Pb(001) on Sr-ended SrSnO3(010) (orthorhombic perovskite structure); ML-r2SCAN+rVV10 (remark: this method failed a lab check); work of separation: 0.47 J/m²
SnRb₂I₄F₂(111) surface in F4̄3m; an ML model of the study of adsorption in HSE06+D4 (starting from r2SCAN+rVV10's structures); adsorption energy of CO by HSE06+D4: -0.21 eV
ZrKFr₂OF₅ in P222₁; ML-r2SCAN; formation energy: -3.36 eV per atom
monoclinic gadolinium tantalate (001)/tetragonal copper indium diselenide (103) interface; ML-r2SCAN+rVV10 (remark: this method failed a lab check); work of separation: 0.70 J/m²
a-Y-Sr-Hf-O (cation ratio Y:Sr:Hf = 43:35:22); ML-r2SCAN+rVV10 (remark: a learned potential made the glass); formation energy: -3.59 eV/atom
Ni₃MgLi₂O₈ in R3̄m, evaluated at temperature T = 300 K; ML-r2SCAN; isotopically pure lattice thermal conductivity: 33 W/(m K)
VRh3 on GaSb(110); ML-r2SCAN with HSE06 band edges (remark: this method failed a lab check); electron barrier: 0.43 eV
cubic scandium trialuminide (110)/monoclinic CaGa₄O₇(110) interface; ML-r2SCAN+rVV10 with HSE06 band edges (remark: this method failed a lab check); electron barrier: 0.28 eV
AgGaO2 in Pna21, (100) surface, from the bulk band edges; ML-r2SCAN; ionization potential: 6.24 eV
monoclinic ScAl₃N₄(010) [wurtzite (11-20)]/orthorhombic zinc silicon nitride (120) junction; ML-r2SCAN+rVV10 with HSE06 band edges; valence offset (film less substrate): -0.08 eV
strontium hafnate/YSc₀.₅In₀.₅O₃ heterostructure, coherently strained to (001)-oriented CaHf₀.₂₅Ti₀.₇₅O₃; an ML model of a dielectric-dependent hybrid + spin-orbit coupling (remark: this method failed a lab check); electron barrier from the first layer into the second: 0.77 eV
EuMo6Te8 in P-1, (001) surface; ML-r2SCAN; work function: 4.62 eV